Estimated by a model fitted to DFT

Pm-3m ZrRu(110) on Fm-3m Cu(110)
functional: ML-r²SCAN+rVV10
ideal work of separation (W_sep): 3.47 J m⁻²